Estimated by a model fitted to DFT

{"formula": "ordered Hf₀.₅Zr₀.₅O₂", "sg": "Pc", "case": "Lu_Zr–Si_Zr, alloy in an ordered configuration", "xc": "ML-HSE06 hybrid DFT", "binding energy (positive if they attract) (Lu_Zr(0) + Si_Zr(+1) → Lu_Zr–Si_Zr(+1)) [eV]": 0.38}
{"formula": "2H-tungsten diselenide", "case": "V_W–Fᵢ", "xc": "estimated HSE06 hybrid DFT", "binding energy (positive if they attract) (v_W(-2) + F_i(-1) → v_W–F_i(-3)) [eV]": -0.07}
{"formula": "hexagonal lanthana", "sg": "P-3m1", "case": "Cl_O–Liᵢ", "xc": "surrogate HSE06 hybrid DFT", "binding energy (positive if they attract) (Fermi level at the conduction band's bottom) [eV]": 0.22}
{"formula": "alpha-aluminum oxide", "sg": "R-3c", "case": "Ge_Al–Nᵢ", "xc": "surrogate HSE06 hybrid DFT", "binding energy (positive if they attract) (Ge_Al(+1) + N_i(+2) → Ge_Al–N_i(+3)) [eV]": -0.8}
{"formula": "sphalerite-type cadmium telluride", "case": "Br_Te–V_Te", "xc": "ML-predicted HSE06 hybrid DFT", "binding energy (positive if they attract) (between neutral defects) [eV]": 0.28}
{"formula": "o-hafnia", "sg": "Pca2₁", "case": "Zr_Hf–Beᵢ", "xc": "estimated HSE06 hybrid DFT", "binding energy (positive if they attract) (between neutral defects) [eV]": 0.1}
{"formula": "cubic gallium(III) arsenide", "case": "Fᵢ–Hᵢ", "xc": "surrogate HSE06 hybrid DFT", "binding energy (positive if they attract) (F_i(-1) + H_i(+1) → F_i–H_i(0)) [eV]": 0.95}
{"formula": "zinc-blende InP", "sg": "F-43m", "case": "S on P's site next to interstitial C", "xc": "ML-HSE06 hybrid DFT", "binding energy (positive if they attract) (S_P(+1) + C_i(-1) + e⁻ → S_P–C_i(-1)) [eV]": 0.73}
{"formula": "α-stannous oxide", "sg": "P4/nmm", "case": "B_Sn–N_O", "xc": "ML-HSE06 hybrid DFT", "binding energy (positive if they attract) (Fermi level at mid-gap) [eV]": 0.65}
{"formula": "fluorite calcium fluoride", "case": "Al_Ca–La_Ca", "xc": "ML-predicted HSE06 hybrid DFT", "binding energy (positive if they attract) (between neutral defects) [eV]": 1.18}
{"formula": "alpha-beryllia", "case": "Li_Be–Coᵢ", "xc": "estimated HSE06 hybrid DFT", "binding energy (positive if they attract) (between neutral defects) [eV]": 7.57}
{"formula": "alpha-quartz silicon dioxide", "sg": "P3₂21", "case": "Be_Si–C_O", "xc": "surrogate HSE06 hybrid DFT", "binding energy (positive if they attract) (between neutral defects) [eV]": 5.38}
{"formula": "α-quartz GeO2", "sg": "P3121", "case": "Hf on Ge's site next to Zn on Ge's site", "xc": "surrogate HSE06 hybrid DFT", "binding energy (positive if they attract) (between neutral defects) [eV]": 0.67}
{"formula": "4H-silicon carbide", "case": "Sc_C–Y_C", "xc": "ML-predicted HSE06 hybrid DFT", "binding energy (positive if they attract) (Sc_C(+1) + Y_C(+2) → Sc_C–Y_C(+3)) [eV]": 1.17}
{"formula": "wurtzite aluminum nitride", "case": "W_Al–Nᵢ", "xc": "surrogate HSE06 hybrid DFT", "binding energy (positive if they attract) (W_Al(0) + N_i(-1) → W_Al–N_i(-1)) [eV]": 2.01}
{"formula": "B4 zinc(II) oxide", "case": "Cl_O–I_O", "xc": "ML-HSE06 hybrid DFT", "binding energy (positive if they attract) (Fermi level at the conduction band's bottom) [eV]": -0.39}